Estimates, from a fitted model

For each compound: ML-estimated fundamental gap [eV]; ML-estimated static dielectric constant; ML-estimated formation enthalpy [eV/atom]; ML-estimated Young's modulus [GPa]
Dy₄InAsSe₀.₁₈S₈.₈₂: 2.09, 16.9, -1.67, 80
Rb₂GeTeO₆: 4.05, 8.4, -1.78, 86
K₀.₄Na₀.₆InTe₂O₆: 4.01, 12.4, -1.51, 61
K₃SmAs₁.₈Ge₀.₂S₈: 2.26, 10.0, -1.07, 25.4
In₁.₂₉Ga₀.₇₁CuS₃.₅: 1.77, 11.4, -0.71, 69
SrOs₀.₂Ir₃.₈In₂Ge₄: 0.25, 31.3, -0.49, 165
NaMoAsO₆: 3.19, 11.4, -1.82, 87
KN₂: 3.52, 6.2, -0.14, 27.6
Tl₃IrB₆O₁₂ [Fm3̄m]: 2.70, 8.5, -2.06, 61
Ba₃BiP₃S₁.₂O₁₀.₈: 3.37, 12.2, -2.70, 70
BaS₄Yb₂: 2.43, 14.4, -2.29, 80
GdAl(SbO₄)₂: 3.86, 12.9, -2.50, 209
Ba₂LaGaO₅: 4.89, 21.0, -3.05, 119
In₃RuO₆: 1.55, 15.3, -1.66, 176
ZnAg₂(AsS₃)₂: 1.99, 12.2, -0.28, 39.2
Sb₀.₀₅Sm₀.₉₅In₃S₆: 1.18, 23.4, -1.11, 71